{"compound": "Mg dissolved in Co at 800 K", "method": "ML-r2SCAN meta-GGA", "grain boundary segregation free energy [eV]": -0.51}
{"compound": "Pd dissolved in Au at 550 K", "method": "ML-r2SCAN meta-GGA", "grain boundary segregation free energy [eV]": -0.06}
{"compound": "Sn in Cu at 550 K", "method": "ML-r2SCAN meta-GGA", "grain boundary segregation free energy [eV]": -0.62}
{"compound": "Pd dissolved in Co at 400 K", "method": "ML-r2SCAN meta-GGA", "grain boundary segregation free energy [eV]": -0.32}
{"compound": "F in an hcp Co matrix (T = 500 K)", "method": "ML-r2SCAN meta-GGA", "grain boundary segregation free energy [eV]": -1.15}
{"compound": "Zr dissolved in Al at 800 K", "method": "ML-r2SCAN meta-GGA", "grain boundary segregation free energy [eV]": -0.43}
{"compound": "K dissolved in Au at 750 K", "method": "ML-r2SCAN meta-GGA", "grain boundary segregation free energy [eV]": -0.93}
{"compound": "Re dissolved in Pt at 850 K", "method": "ML-r2SCAN meta-GGA", "grain boundary segregation free energy [eV]": 0.00}
{"compound": "Tl in Cu at 700 K", "method": "ML-r2SCAN meta-GGA", "grain boundary segregation free energy [eV]": -0.73}
{"compound": "Mg dissolved in Pt at 400 K", "method": "ML-r2SCAN meta-GGA", "grain boundary segregation free energy [eV]": -0.02}
{"compound": "Ta dissolved in Pd at 700 K", "method": "ML-r2SCAN meta-GGA", "grain boundary segregation free energy [eV]": -0.04}
{"compound": "Zn dissolved in Al at 700 K", "method": "ML-r2SCAN meta-GGA", "grain boundary segregation free energy [eV]": -0.16}